1. Ba3 Li2 Pd6 (100) [I4/mmm]: ML-DFT-r2SCAN surface energy γ 0.7 J m-2